Compound & Space group & Functional & Elastic stiffness C11 [GPa] \\
\hline
PtZn$_{6}$Nb & P$\bar{6}$m2, No. 187 & ML-DFT-r2SCAN & 214 \\
Ga$_{2}$Al$_{2}$Ni & I4/mmm, No. 139 & ML-DFT-r2SCAN & 148 \\
Ta6Mo5Ir & Immm & ML-DFT-r2SCAN & 425 \\
CaLaV$_{2}$ & P2$_{1}$/c, No. 14 & ML-DFT-r2SCAN & 55 \\
Pt2MgPd7 & P-4m2 & ML-DFT-r2SCAN & 239 \\
LaRh & P6$_{3}$/mmc, No. 194 & ML-DFT-r2SCAN & 115 \\
Y$_{3}$CaAu$_{6}$Sn$_{4}$ & R$\bar{3}$m, No. 166 & ML-DFT-r2SCAN & 127 \\
RbCuAl(PS$_{4}$)$_{2}$ & P2$_{1}$/c, No. 14 & ML-DFT-r2SCAN & 35 \\
Te$_{4}$H$_{6}$CdO$_{6}$ & P$\bar{1}$, No. 2 & ML-r²SCAN+rVV10 & 41 \\
ordered SrGa$_{2.5}$Al$_{1.5}$ & P$\bar{4}$m2, No. 115 & ML-DFT-r2SCAN & 88 \\
SrSn3Ge6Bi2S8 & P-4m2 & ML-DFT-r2SCAN & 88 \\
Sr$_{2}$Pt & Fm$\bar{3}$m, No. 225 & ML-DFT-r2SCAN & 64 \\
Pd$_{2}$Au$_{3}$ & Cmcm, No. 63 & ML-DFT-r2SCAN & 219 \\
YTaMnSn$_{2}$ & I$\bar{4}$m2, No. 119 & ML-DFT-r2SCAN & 125 \\
Cu$_{3}$NbTe$_{2}$S$_{2}$ & Cmm2, No. 35 & ML-r²SCAN+rVV10 & 84 \\
Hf₃Al₂ReS & R3m, no. 160 & ML-DFT-r2SCAN & 250 \\